Machine-learning estimates, not calculations

Crystal; Functional; Remark; Work of separation [J/m2]
cubic PrMg(100) on a hexagonal PbI2(0001) [4H polytype] substrate; ML-r2SCAN+rVV10; this method failed a lab check: work of separation; 1.13
R32 Ni3S2(10-11) on P4/mmm TaRu(101); ML-r2SCAN+rVV10; -; 3.06
hexagonal TiB2(10-11) on a hexagonal MoS2(0001) substrate; ML-r2SCAN+rVV10; this method failed a lab check: work of separation; 0.75
rhombohedral CaPtF6(01-12) on a trigonal BaMg2Bi2(0001) substrate; ML-r2SCAN+rVV10; -; 1.08
tetragonal Hf3Te2(001) on a rhombohedral GeTe(11-20) substrate; ML-r2SCAN+rVV10; this method failed a lab check: work of separation; 0.36
I4/m Ti5Te4(100) on P4/mbm Hf3Si2(110); ML-r2SCAN+rVV10; -; 2.7
P63/mmc RhTe(10-10) on Pm-3m ZrRh3(100); ML-r2SCAN+rVV10; -; 2.81
Mo(110) on a TiAl-terminated antiperovskite-structured Ti3AlN(111) substrate; ML-r2SCAN+rVV10; this method has passed no lab check, and failed one on pairs that react; 5.15
Fm-3m Co2FeSi(111) on F-43m BAs(111)B; ML-r2SCAN+rVV10; this method failed a lab check: work of separation; 3.08
Pm-3m HfIr3(111) on R-3m SrSn2As2(0001); ML-r2SCAN+rVV10; -; 2.07
rhombohedral CdCl2(0001) on a rhombohedral KDyS2(0001) substrate; ML-r2SCAN+rVV10; -; 0.23
tetragonal Sn(110) on a cubic Xe(111) substrate; ML-r2SCAN+rVV10; this method failed a lab check: work of separation; 0.18
La(001) on a ruthenium diboride-structured OsB2(110) substrate; ML-r2SCAN+rVV10; this method has passed no lab check, and failed one on pairs that react; 2.9
Pnma NaMgF3(010) on Pmc21 AlGaN2(100) [wurtzite (11-20)]; ML-r2SCAN+rVV10; -; 2